Approximate values from a learned model.

At the ML-r²SCAN level, a-Al0.46Si0.24Te0.17B0.13O1.705 (remark: a learned potential made the glass) shows a static dielectric constant of 7.14.

At the ML-r²SCAN level, a Bi3La gate on ZrO2 (remark: a learned potential made the glass; this method failed a lab check) shows an effective work function of 3.76 eV.